Estimates for ideal, clean interfaces

| Formula | Method | Remark | Work of separation [J/m²] |
|---|---|---|---|
| Fm-3m Mg2Ge(110) on F-43m AlSb(100) | ML-r2SCAN+rVV10 | - | 1.17 |
| R-3m CaCN2(01-12) on P-1 In4Sn3O12(001) | ML-r2SCAN+rVV10 | - | 1.09 |
| monoclinic Y₂Si₂O₇ (110) covered by rhombohedral Sr₂NI (0001) | ML-r2SCAN+rVV10 | - | 0.26 |
| monoclinic Ni₃Sn₄ (100) covered by cementite-type Cr₃C (001) | ML-r2SCAN+rVV10 | - | 4.35 |
| Ce (111)/TaN-terminated ε-TaN-structured TaN (0001) interface | ML-r2SCAN+rVV10 | this method has passed no lab check, and failed one on pairs that react | 3.71 |
| tetragonal Cu₂CdGeSe₄ (103) covered by trigonal Ag₂F (101̄0) | ML-r2SCAN+rVV10 | this method failed a lab check: work of separation | 0.79 |
| orthorhombic Si₂N₂O (100) covered by B2 HoRh (110) | ML-r2SCAN+rVV10 | this method failed a lab check: work of separation | 3.43 |
| P63/mmc Tl(10-11) on Fm-3m Au(100) | ML-r2SCAN+rVV10 | - | 1.74 |
| tetragonal AgGaS₂ (110) covered by tetragonal Zr₂Si (101) | ML-r2SCAN+rVV10 | this method failed a lab check: work of separation | 2.26 |
| cubic Fe (110) covered by orthorhombic SrSn (010) | ML-r2SCAN+rVV10 | - | 1.75 |
| cubic LaZn (110) covered by monoclinic Ir₄Si₅ (001) | ML-r2SCAN+rVV10 | - | 2.9 |
| I41md NbP(001) on Cmc21 BaZnF4(010) | ML-r2SCAN+rVV10 | this method failed a lab check: work of separation | 0.87 |